K2BaCd2H8 [R-3m] by ML-r²SCAN -> electron effective mass 0.7 m_e
β-Al1.5In0.5O3/β-AlIn0.5Ga0.5O3 on β-Al1.5Ga0.5O3(010) by an ML model of a dielectric-dependent hybrid + SOC (remark: this method failed a lab check) -> electron barrier from the first layer into the second -0.9 eV